README: all listed values are machine-learned estimates of what the stated method would give and should not be cited as calculations or measurements. Some random noise has been added.

As for an interstitial Zr atom held at the vacancy-dopant cluster P4V in Ge, the capture energy (drop in energy on adding one neutral interstitial to the neutral cluster) with ML-HSE06 comes out at 3.2 eV.
For substitutional Mn on the Ge site next to a single Na interstitial in SiGe, ordered as zinc blende (the real alloy is random), the pair binding energy (neutral charge states, negative if unbound) expected from ML-HSE06 is 1.42 eV.
The ML-HSE06 data give the defect-pair binding energy (all species neutral, positive for attraction) for O occupying one Ge site immediately neighbouring an interstitial C atom in SiGe, ordered as zinc blende (the real alloy is random) as 3.0 eV.
Using ML-HSE06, we find that the neutral-pair binding energy (positive when the pair is more stable than its separate neutral parts) for a pair of adjacent defects in silicon comprising Sn at a site normally held by Si and one Pt atom in an interstitial position is 0.2 eV.
ML-HSE06 predicts the pair binding energy (neutral charge states, negative if unbound) for the first-neighbour pair formed by a single Ag atom replacing Si and B at a site normally held by Ge in SiGe, ordered as zinc blende (the real alloy is random) to be about 0.93 eV.
The binding energy (separated minus paired, all defects neutral) that ML-HSE06 assigns to the Al interstitial in the first coordination shell of H on the Ge sublattice in SiGe, ordered as zinc blende (the real alloy is random) is 4.45 eV.
Q: What is the ML-HSE06 neutral binding energy (referenced to the two isolated neutral defects, positive if pairing is favoured) for the 1NN complex of P at a site normally held by Si with Cr at a site normally held by Ge in SiGe (F-43m)? A: about 1.9 eV.
Based on ML-HSE06, the binding energy of the added interstitial for the S4V complex in silicon with Co at an interstitial site attached (remark: all defects neutral) is estimated at 0.63 eV.
Here the complex binding energy (sum of the two neutral formation energies minus that of the neutral pair) for Ge (Fd-3m) with a substitutional Re atom sitting right next to one S atom in an interstitial position is given by ML-HSE06 as 1.5 eV.
In ML-HSE06, the defect-pair binding energy associated with one Pt atom in an interstitial position and one Pd atom in place of a host Ge atom in adjacent positions in the SiGe, ordered as zinc blende (the real alloy is random) lattice (remark: all defects neutral) is about 1.5 eV.
